Estimated by a model fitted to DFT

{"compound": "Fm-3m CoSi2(111) on F-43m AlP(111)A", "method": "estimated r2SCAN+rVV10", "remark": "this method failed a lab check: work of separation", "interface separation energy [J/m²]": 1.8}
{"compound": "Lu₂Si₂O₇(010) on PbS(100)", "method": "estimated r2SCAN+rVV10", "interface separation energy [J/m²]": 1.08}
{"compound": "LaZn(111) on OsSb₂(110)", "method": "estimated r2SCAN+rVV10", "remark": "this method failed a lab check: work of separation", "interface separation energy [J/m²]": 2.49}
{"compound": "Pt₆Si₅(001) on rhombohedral MoS₂(0001)", "method": "estimated r2SCAN+rVV10", "remark": "this method failed a lab check: work of separation", "interface separation energy [J/m²]": 0.83}